Machine-learning estimates (not simulated directly)

We ran ML-r²SCAN on Fe$_2$IrAs$_3$ (P$\bar{3}$m1, No. 164) and found that its magnetic moment is 0.000 Bohr magnetons per atom.